Values estimated by a neural network for possibly hypothetical materials (not calculations):

According to ML-r2SCAN meta-GGA, an Y4SnBiSe2(100) slab (P2/m, monoclinic) has a γ_surf of 0.66 J/m2. According to ML-DD-RSH-CAM, the O vacancy in Li4MoO5 (P-1, triclinic) (remark: further charges may be stable) has a (+/0) defect level above the top of the valence band of 4.93 eV. According to ML-r2SCAN+rVV10 with HSE06 band edges, the Pbam Bi2Al4O9 (100)/R3m InSe (0001) interface has a ΔE_v (Bi2Al4O9 relative to InSe) of -0.02 eV. According to ML-r2SCAN meta-GGA, amorphous Si48La43P9 oxide (remark: a learned potential made the glass) has a zero-frequency dielectric constant of 12.1.